Key facts about K2HfTeO6
• ML-estimated band-gap energy: 3.95 eV

Key facts about PtI2
• ML-estimated high-frequency dielectric constant: 9